{"formula": "PmCrO₃", "sg": "Pnma", "xc": "ML-DFT-r2SCAN", "remark": "4f levels left out", "predicted hydrostatic deformation potential of the gap (dE_g/dlnV) [eV]": -0.99}
{"formula": "BaLaY₂Fe", "sg": "P4/mmm", "xc": "ML-DFT-r2SCAN", "energy span of the magnon dispersion [meV]": 212}
{"formula": "LaMgAuGa", "sg": "F-43m", "xc": "ML-DFT-r2SCAN", "Re(ε) at 633 nm": -12.6}
{"formula": "SrAu₂HfSi", "sg": "P4/nmm", "xc": "ML-DFT-r2SCAN", "cohesive energy per atom [eV/atom]": 4.60}
{"formula": "C15 YPt₂(110) with a bcc Na(110) overlayer", "xc": "ML-r2SCAN+rVV10", "contact potential across the interface [eV]": -1.47}
{"formula": "Ba₂InSbP", "sg": "P2₁/m", "xc": "ML-r2SCAN+rVV10", "θD [K]": 162}
{"formula": "V₂Ga₅/F-terminated diamond(111) contact", "xc": "ML-r2SCAN with HSE06 band edges", "remark": "this method failed a lab check", "p-SBH [eV]": 4.32}
{"formula": "ZnSiSeO₆", "sg": "P3̄1c", "xc": "ML-DFT-r2SCAN", "vibrational free energy at 100 K [meV per atom]": 87.2}